# Surrogate-model predictions for real and hypothetical materials

When the (10-11) surface of Mn3GeTe4 [R3m] is calculated with ML-r²SCAN+rVV10, the surface energy is 0.4 J/m².

We ran ML-r²SCAN+rVV10 on BaSc2Po4 [I422] and found that its hole mass is 0.3 m_e.

When monoclinic Ca2Hf3O8 [C2/m, No. 12] is calculated with ML-r²SCAN0, the electronic permittivity is 3.3.

We ran ML-PBEsol + spin-orbit coupling on monoclinic Np2Ta3Ga4P [Pc, No. 7] and found that its phonon-limited resistivity at 300 K is 108 μΩ cm.

When Fm-3m NiSi2(110) on P-4m2 HgCdTe2(100) [zincblende (110)] is calculated with ML-r²SCAN+rVV10 with HSE06 band edges (remark: this method failed a lab check), the electron barrier is -0.3 eV.

When melt-quenched amorphous HfO2-ZrO2-Al2O3 (molar ratio 40.5:40.5:19) is calculated with ML-r²SCAN+rVV10 (remark: a learned potential made the glass), the Young's modulus is 147 GPa.

When a film of SrGeO3(10-1) [C2/c] on AgYTe2(100) [P-421m], coincidence cell 2 is calculated with ML-r²SCAN+rVV10 (remark: this method failed a lab check), the work of separation is 0.8 J/m².

When Co(0001) on BaO(001) (rock salt structure) is calculated with ML-r²SCAN+rVV10 (remark: this method failed a lab check), the work of separation is 1.0 J/m².

When amorphous Al67Zr33 oxynitride with 25% N is calculated with ML-r²SCAN+rVV10 (remark: a learned potential made the glass), the formation energy is -2.8 eV/atom.

When a Cd-on-S antisite defect in monoclinic cadmium sulfite [P21/c, No. 14] is calculated with ML-DD-RSH-CAM (remark: further charges may be stable), the transition level above valence band (+1/0) is 3.0 eV.

When melt-quenched amorphous As20Ge40Te40 is calculated with an ML model of a learned potential, the density is 5.2 g/cm³.

We ran an ML model of the study of a defect (r²SCAN, against HSE06's band edges) on Zn at the Ga position in tetragonal Ga2BP3 [I-4m2, No. 119] (remark: further charges may be stable) and found that its defect's formation energy in mid-gap, under the growth that favours it is 0.1 eV.

We ran ML-r2SCAN on the (110) face of cubic LiVRhGa [F-43m, No. 216] (from the bulk band edges) and found that its ionization energy is 3.8 eV.

When V_Co migration in triclinic CoInTeO6 [P-1, No. 2] (ion charge: 3, path: the easiest) is calculated with ML-r²SCAN on a learned potential's paths, the migration barrier is 2.3 eV.

When the In0.6875Ga0.3125As/InAs0.25P0.75 heterojunction, (001) orientation, at the in-plane lattice constant of AlAs0.25Sb0.75 is calculated with ML-HSE06 + spin-orbit coupling (remark: this method failed a lab check), the electron barrier from the first layer into the second is 0.3 eV.

We ran ML-r²SCAN+rVV10 on monolayer ZrNCl on Bi(0001) and found that its unrelaxed work of separation is 0.2 J/m².